Predictions of a model fitted to DFT for materials that may not exist (not simulated directly)

crystal, functional, valence offset (film less substrate) [eV]
"monoclinic Ga₄GeO₈(001)/orthorhombic MgTi₂O₅(001), fit 2", ML-r2SCAN+rVV10 with HSE06 band edges, -0.4
hexagonal AlN(101̄0)/cubic CsCl(110), ML-r2SCAN+rVV10 with HSE06 band edges, 1.6
cubic RbBr(100)/orthorhombic TlI(010), ML-r2SCAN+rVV10 with HSE06 band edges, -1.5
kesterite Cu₂ZnSnS₄(100)/orthorhombic In₄Te₃(010), ML-r2SCAN+rVV10 with HSE06 band edges, -0.9
rhombohedral Sr₃P₂O₈(0001)/cubic CaF₂(110), ML-r2SCAN+rVV10 with HSE06 band edges, 2.7
cubic TiPtGe(110)/hexagonal WSe₂(0001), ML-r2SCAN+rVV10 with HSE06 band edges, 0.5
tetragonal Rb₂HgO₂(001)/orthorhombic Sc₂Se₃(001), ML-r2SCAN+rVV10 with HSE06 band edges, -1.6
cubic SrCl₂(111)/cubic InAs(111)A, ML-r2SCAN+rVV10 with HSE06 band edges, -3.7
cubic BaO(100)/pyrochlore La₂Zr₂O₇(110), ML-r2SCAN+rVV10 with HSE06 band edges, 1.4
emplectite BiCuS₂(100)/cubic PtP₂(100), ML-r2SCAN+rVV10 with HSE06 band edges, 0.0
cubic BeSe(110)/hexagonal MoS₂(0001), ML-r2SCAN+rVV10 with HSE06 band edges, -0.7
cubic PbSe(110)/trigonal HfSe₂(0001), ML-r2SCAN+rVV10 with HSE06 band edges, 0.9
orthorhombic PbZrO₃(011)/cubic SrTe(100), ML-r2SCAN+rVV10 with HSE06 band edges, -1.9
monoclinic Ag₂ZnSiO₄(010)/cubic Ar(110), ML-r2SCAN+rVV10 with HSE06 band edges, 4.4
tetragonal Cu₂WS₄(001)/rhombohedral Al₂O₃(0001), ML-r2SCAN+rVV10 with HSE06 band edges, 0.4
"tetragonal CuBSe₂(110)/trigonal Te(101̄0), fit 2", ML-r2SCAN+rVV10 with HSE06 band edges, -0.6
I-42d ZnCN2(110) on P42/mnm SnO2(110), ML-r2SCAN+rVV10 with HSE06 band edges, 1.5
Fm-3m GeTe(100) on I4/m Ga2Te5(100), ML-r2SCAN+rVV10 with HSE06 band edges, 1.4
"α-CdP₂(100)/α-GaGeTe(0001), fit 2", ML-r2SCAN+rVV10 with HSE06 band edges, -0.1
F-43m Li2AgSb(110) on F-43m GaSb(110), ML-r2SCAN+rVV10 with HSE06 band edges, 0.6
orthorhombic Ag₂SO₄(111)/orthorhombic HfGeTe₄(010), ML-r2SCAN+rVV10 with HSE06 band edges, -1.2
Pnma CaTiO3(010) on R-3c Al2Se3(0001), ML-r2SCAN+rVV10 with HSE06 band edges, -1.0
cubic SrS(100)/tetragonal Ca₄As₂O(001), ML-r2SCAN+rVV10 with HSE06 band edges, -1.7
P63mc BeO(11-20) on R-3m RbLaSe2(10-14), ML-r2SCAN+rVV10 with HSE06 band edges, -3.1